Machine-learning estimates, not calculations

We ran ML-estimated r²SCAN+rVV10 on hexagonal MoC(101̄0) with a cubic Cu(111) overlayer and found that its work of separation is 3.68 J/m². When rhombohedral TlBiTe₂(0001) with a cubic VTc(100) overlayer is calculated with ML-estimated r²SCAN+rVV10 (remark: this method failed a lab check: work of separation), the work of separation is 2.16 J/m².